Machine-learning estimates for known or invented materials.

When Mg on the Al site (Mg_Al) in AgHg2AlTe4 in I-42m, #121 is calculated with ML-r²SCAN+rVV10 with HSE06 band edges (remark: further charges may be stable), the (−1/0) defect level above the top of the valence band is 0.02 eV.